Estimated by a model fitted to DFT

ML-r2SCAN+rVV10 run on NiB (110) [Cmcm] grown on Sr2TiO4 (001) [I4/mmm] (remark: this method failed a lab check: work of separation) finished: ideal work of separation = 1.66 J m-2
ML-r2SCAN+rVV10 run on SnS2 (0001) [P-3m1] grown on BaPdS2 (110) [Cmcm] finished: ideal work of separation = 0.43 J m-2
ML-r2SCAN+rVV10 run on Ni3Si (111) [Pm-3m] grown on LaPd3 (111) [Pm-3m] finished: ideal work of separation = 3.05 J m-2
ML-r2SCAN+rVV10 run on Ag2MoO4 (110) [Fd-3m] grown on ZnS (110) [F-43m] finished: ideal work of separation = 0.87 J m-2
ML-r2SCAN+rVV10 run on Al (001) bonded to HfO2 (110) (polar orthorhombic hafnia structure) (remark: this method failed a lab check: a work of adhesion's change between two substrates) finished: ideal work of separation = 1.58 J m-2
ML-r2SCAN+rVV10 run on P6/mmm LaZn5(0001) on R-3c Ni3C(10-14) finished: ideal work of separation = 3.88 J m-2
ML-r2SCAN+rVV10 run on BeSe (110) [F-43m] grown on RbO (011) [Immm] finished: ideal work of separation = 0.32 J m-2
ML-r2SCAN+rVV10 run on Im-3m Na(100) on Immm Na2PtO2(001) (remark: this method failed a lab check: work of separation) finished: ideal work of separation = 0.56 J m-2
ML-r2SCAN+rVV10 run on Pt2Ge3 (201) [Pnma] grown on Mo3Al2C (100) [P4132] finished: ideal work of separation = 3.09 J m-2
ML-r2SCAN+rVV10 run on P4/nmm SrHCl(001) on I-42d CdSnAs2(100) finished: ideal work of separation = 0.16 J m-2
ML-r2SCAN+rVV10 run on ThRh3 (100) [Pm-3m] grown on Pt2Si (112) [I4/mmm] finished: ideal work of separation = 3.79 J m-2
ML-r2SCAN+rVV10 run on HfTe3 (001) [P21/m] grown on FeAl3Si2 (001) [Pbcn] finished: ideal work of separation = 1.04 J m-2
ML-r2SCAN+rVV10 run on CuSe2 (101) [Pnnm] grown on Pm (0001) [P63/mmc] finished: ideal work of separation = 3.41 J m-2
ML-r2SCAN+rVV10 run on PtSn (10-10) [P63/mmc] grown on Ti3SiC2 (0001) [P63/mmc] finished: ideal work of separation = 3.49 J m-2
ML-r2SCAN+rVV10 run on P42/mnm ZnF2(100) on P212121 BeO2H2(001) finished: ideal work of separation = 0.92 J m-2
ML-r2SCAN+rVV10 run on Ti2O (01-11) [P-3m1] grown on FeF2 (101) [P42/mnm] (remark: this method failed a lab check: work of separation) finished: ideal work of separation = 2.24 J m-2
ML-r2SCAN+rVV10 run on HfB12 (111) [Fm-3m] grown on K (110) [Im-3m] finished: ideal work of separation = 1.62 J m-2
ML-r2SCAN+rVV10 run on I4/mmm In(001) on Cmcm DyCl3(001) (remark: this method failed a lab check: work of separation) finished: ideal work of separation = 0.38 J m-2
ML-r2SCAN+rVV10 run on P4/mmm MnGa(001) on I4/mcm Ta2Ni(211) finished: ideal work of separation = 4.58 J m-2
ML-r2SCAN+rVV10 run on Ca (111) bonded to BiOCl (001) (matlockite structure) (remark: this method failed a lab check: a work of adhesion's change between two substrates) finished: ideal work of separation = 0.82 J m-2
ML-r2SCAN+rVV10 run on Sr (001) bonded to IrO2 (101) (rutile structure) (remark: this method has passed no lab check, and failed one on pairs that react) finished: ideal work of separation = 2.9 J m-2
ML-r2SCAN+rVV10 run on P6/mmm ScB2(10-11) on Ccce AuSn4(010) finished: ideal work of separation = 1.79 J m-2
ML-r2SCAN+rVV10 run on KF (100) [Fm-3m] grown on AgBr (100) [Fm-3m] finished: ideal work of separation = 0.33 J m-2
ML-r2SCAN+rVV10 run on HfMo2 (110) [Fd-3m] grown on PrMg (100) [Pm-3m] finished: ideal work of separation = 3.14 J m-2